{"formula": "YCo2Zn3(10-11) slab", "sg": "P6/mmm, hexagonal", "xc": "ML-r²SCAN", "work function [eV]": 4.00}